Approximate values from a learned model for real and hypothetical materials (not calculations).

[ML-r²SCAN] La2S5Zr (Pnma, orthorhombic): C13 = 56 GPa
[ML-r²SCAN] Zn7Fe3 (C2/m): C13 = 71 GPa
[ML-r²SCAN] V3IrPt2 (Imma): C13 = 162 GPa
[ML-r²SCAN] BaZn3Ga2 (C2/m): C13 = 30 GPa
[ML-r²SCAN] AuIr8Ni7Tm8 (Pnma, orthorhombic): C13 = 122 GPa
[ML-r²SCAN] Ga5Hf4O4Sc9 (Cm, monoclinic): C13 = 61 GPa
[ML-r²SCAN] Ge2PtRhTh (Amm2, orthorhombic): C13 = 128 GPa
[ML-r2SCAN+rVV10 and r2SCAN] MgWTeO6 (P21212): C13 = 35 GPa
[ML-r2SCAN+rVV10 and HSE06] MnC6N2H4Cl2 (P21, monoclinic): C13 = 11 GPa
[ML-r²SCAN] In3Ir8 (C2/m, monoclinic): C13 = 180 GPa
[ML-r²SCAN] AgO2Rh3 (Pmm2, orthorhombic): C13 = 130 GPa
[ML-r2SCAN+rVV10 and r2SCAN] Ag2CaSiTe3Se (Cm): C13 = 34 GPa